# Output of a DFT surrogate for real and hypothetical materials

When F-43m LiZnP(110) on Imma SiB3(100), fit 3 is calculated with ML-r²SCAN+rVV10 with HSE06 band edges, the VBO (LiZnP relative to SiB3) is 0.5 eV.

We ran ML-r²SCAN+rVV10 with HSE06 band edges on NaCl(100) [Fm-3m] deposited on Ba2CaWO6(110) [I4/m] and found that its VBO (NaCl relative to Ba2CaWO6) is -0.6 eV.